Predictions of a model fitted to DFT for materials that may not exist.

Within ML-r2SCAN+rVV10, the hafnium gold sulfide Hf2AuS2 (P-3m1, no. 164) is found to have a shear modulus μ of 27 GPa.